Within ML-r2SCAN, FePd₅Rh₆ [Cmmm] is found to have a predicted band gap with SOC of 0.00 eV.
Li2AlSbS4 [P1] was studied in ML-HSE06, where its predicted band gap with SOC equals 2.62 eV.
Within ML-HSE06, C2H5Zn2N5O8S2 [P-1] is found to have a predicted band gap with SOC of 6.49 eV.
Within ML-r2SCAN, Sn4Hf2Ga3C3 [C2/c] is found to have a predicted band gap with SOC of 0.00 eV.
In₂As₃P₃ [P4/mmm] was studied in ML-HSE06, where its predicted band gap with SOC equals 0.00 eV.
LaZn₂InSi [P4/nmm] was studied in ML-r2SCAN, where its predicted band gap with SOC equals 0.00 eV.
Within ML-r2SCAN, Pd₈SnSi₂ [C2/m] is found to have a predicted band gap with SOC of 0.00 eV.
Within ML-HSE06, MgZn3Te4 [P-43m] is found to have a predicted band gap with SOC of 2.09 eV.
Within ML-HSE06, Zn₄SeS₂O [I4₁/amd] is found to have a predicted band gap with SOC of 2.27 eV.
Ca₃Mg₄In₈Sn₈Ge₄ [P3m1] was studied in ML-r2SCAN, where its predicted band gap with SOC equals 0.00 eV.
Within ML-HSE06, Mg2NaCuBr4 [Pmn21] is found to have a predicted band gap with SOC of 3.03 eV.
Within ML-r2SCAN, LaIr2In2 [P4/nmm] is found to have a predicted band gap with SOC of 0.00 eV.
YPt₅Ni₂ [Immm] was studied in ML-r2SCAN, where its predicted band gap with SOC equals 0.00 eV.
Cs₃Bi₂Br₃Cl₆ [P3̄m1] was studied in ML-HSE06, where its predicted band gap with SOC equals 2.67 eV.
TlLi₃PbO₄ [P1̄] was studied in ML-r2SCAN, where its predicted band gap with SOC equals 2.48 eV.
InGaBi₂ [P4/mmm] was studied in ML-r²SCAN+rVV10, where its predicted band gap with SOC equals 0.00 eV.